Surrogate-model predictions

ML-estimated HSE06 run on InGaZnO4 [P2/m], complex of substitutional oxygen on the zinc sublattice and phosphorus in place of one indium atom, an ordered alloy finished: binding energy with the Fermi level at the valence band's top = -0.26 eV
ML-predicted HSE06 run on c-BN, one Cl atom in an interstitial position and F at an interstitial site on neighbouring sites finished: binding energy (positive if they attract) (Cl_i(+1) + F_i(-1) → Cl_i–F_i(0)) = 2.06 eV
surrogate HSE06 run on C [Fd-3m], Cl on C's site next to Ge on C's site finished: binding energy at E_F = the conduction band's bottom = 1.34 eV
surrogate HSE06 run on Y2O3 [Ia-3], -1 state of P(O) diffusing via V(O), bixbyite finished: migration enthalpy = 3.05 eV
surrogate HSE06 run on α-quartz SiO2, nearest-neighbor pair of Hf substituting for Si and As substituting for Si (remark: shallow levels aren't counted) finished: thermodynamic charge transition level (+1/-1) from the valence band = 4.12 eV
ML-predicted HSE06 run on monoclinic ZrO2, C interstitial next to a single Mg atom replacing Zr finished: energy lowering upon pairing, Mg_Zr(-2) + C_i(+4) → Mg_Zr–C_i(+2) = 3.07 eV
ML-predicted HSE06 run on hexagonal La2O3 [P-3m1], complex of substitutional In on the La site and I substituting for O at nearest-neighbour separation finished: binding energy (positive if they attract) (I_O(+3) + In_La(0) → I_O–In_La(+3)) = 1.1 eV
estimated HSE run on c-silicon, lithium interstitial next to a vanadium interstitial (remark: shallow levels aren't counted) finished: (2+/+) charge transition level above the VBM = 0.53 eV
estimated HSE06 run on w-AlN, Ga on the Al sublattice directly beside Ag on the Al sublattice (remark: shallow levels aren't counted) finished: 0/-1 thermodynamic level (from VBM) = 1.22 eV
ML-predicted HSE06 run on alpha-quartz GeO2, Ca_Ge substitution next to lanthanum at a germanium site finished: binding energy (positive if they attract) (Ca_Ge(-1) + La_Ge(-1) → Ca_Ge–La_Ge(-2)) = 0.39 eV
estimated HSE06 run on zinc-blende GaAs, arsenic in place of one gallium atom paired with lutetium in place of one gallium atom finished: binding energy in the neutral charge state = 0.18 eV
ML-estimated HSE06 run on bixbyite In2O3 [Ia-3], single Si atom replacing In as a nearest neighbour of Mo on the In sublattice finished: binding energy (Fermi level at the conduction band's bottom) = -0.07 eV
estimated HSE06 run on α-Al2O3, complex of an iron atom occupying an aluminum site and zirconium replacing an aluminum atom (remark: shallow levels aren't counted) finished: transition level below conduction band (0/-1) = 1.79 eV
surrogate HSE06 run on 3C-SiC, Mo interstitial with charge +4 finished: migration barrier = 3.27 eV
ML-estimated HSE06 run on SiGe, ordered as zinc blende (the real alloy is random), 1NN complex of an interstitial H atom with substitutional Au on the Si site (remark: shallow levels aren't counted) finished: position of the 0/-1 level above the VBM = 0.57 eV
ML-predicted HSE06 run on rutile SnO2 [P42/mnm], nearest-neighbour configuration of interstitial Cl and the Zn_Sn substitutional defect finished: binding energy (positive if they attract) (Zn_Sn(-1) + Cl_i(+1) → Zn_Sn–Cl_i(0)) = 1.83 eV